These calculated values have been blurred a little, so none is exact

approximate HSE06 predicts that W replacing an In atom in InGaZnO4 (space group P2/m) (an ordered alloy) (remark: W_In(+3) may not be converged) has a transition level below conduction band (+3/+2) of 1.09 eV.